Estimates, from a fitted model

compound | ML-estimated volume per atom V₀ [Å³]
UTl, 26
Al4Cu3ThO12, 9.4
Np5Hg9I6, 30
Rb2PoI6, 44
U2NiH16Cl8F10, 14.1
ThP12Pt4, 16.9
W4Pu5, 21
KUH3MoO8 (P21/c), 14.1
KU4As3O20, 15.8
Th2BPSe8, 26
U0.4Ti2.6O6, 11.2
Na2U3I4O20, 15.7
BaU2I2H24O24 (P-1), 11.0
Gd9U3Co7Al3B14, 14.6
KU2S2, 25